These calculated values have been blurred a little, so none is exact

compound, case, theory, result
monoclinic ZrO2, "As_int, q = -1", approximate r2SCAN, migration enthalpy (within the (1 0 0) plane) 1.97 eV
diamond cubic Si, complex of substitutional N on the Si site and a single S atom replacing Si at nearest-neighbour separation, approximate HSE06, transition level above valence band (+1/0) 0.52 eV